Rough figures, taken from calculations and perturbed at random.

[approximate r²SCAN (Ansatz, on a learned potential's structure, mesh ang: 24)] The average segregation energy per defect for a Σ5(310) grain boundary in W with O in hole 1 is -3.53 eV.
In the approximate r²SCAN+rVV10 description of the Sn(100)/rock salt-structured HfN(110) interface, the interfacial cleavage energy is about 2.34 J/m2.
At the approximate LDA (VASP, on a learned potential's structure, mesh ang: 32) level, the average segregation energy per defect for the (10$\bar{1}$1) ruthenium grain boundary containing a substitutional sulfur impurity at its spacious site is about -0.6 eV.
Entry for hexagonal GaN(11$\bar{2}$0) on FeS$_2$(100): approximate r²SCAN+rVV10 with HSE06 band edges conduction-band edge of GaN above that of FeS$_2$ = about 0.72 eV.
Based on approximate HSE06+SOC, the conduction-band edge of In$_{0.75}$Al$_{0.25}$As$_{0.625}$P$_{0.375}$ above that of In$_{0.625}$Al$_{0.375}$As for the In$_x$Al$_{1-x}$As (x = 0.625)/In$_{0.75}$Al$_{0.25}$As$_{0.625}$P$_{0.375}$ interface (substrate: InP(001)) is estimated at 0.09 eV.
For a system consisting of W3Lu on amorphous ZrO2 (remark: a learned potential made the glass), the approximate r2SCAN unrelaxed work of adhesion is about 3.92 J/m2.
Approximate r2SCAN predicts the lowest energy found at a separation of 4.9 Å relative to the nearest-neighbor pair (charge state 0) for Cd on In's site next to S on P's site in zinc-blende InP (F-43m) to be 0.3 eV.
The table lists the approximate HSE06 pairing energy (energy cost of separating the pair) for $\mathrm{C_{O}}^{0}$ + $\mathrm{F_{i}}^{0}$ → ($\mathrm{C_{O}}$-$\mathrm{F_{i}}$)$^{0}$ for the complex formed by a fluorine interstitial defect and carbon incorporated on the oxygen sublattice ($\mathrm{F_{i}}$–$\mathrm{C_{O}}$) in alpha-quartz SiO$_2$ (P3$_2$21, trigonal) (remark: C_O–F_i can rearrange into a lower defect; F_i can rearrange into a lower defect) as about 4.2 eV.
Result for the ZnO/Mg$_{0.125}$Cd$_{0.0625}$Zn$_{0.8125}$O interface (substrate: ZnO(10$\bar{1}$0)), approximate HSE06+SOC level, conduction-band edge of Mg$_{0.125}$Cd$_{0.0625}$Zn$_{0.8125}$O above that of ZnO: about -0.05 eV.
Going by approximate r²SCAN+rVV10 with HSE06 band edges, the valence-band edge of LaRhO$_3$ above that of GaAs for LaRhO$_3$(001) on GaAs(110) should be about -0.67 eV.
